| formula | symmetry | functional | r2SCAN gap with the coupling [eV] |
|---|---|---|---|
| Li4SiS4 | Cc | ML-r2SCAN+SOC | 3.70 |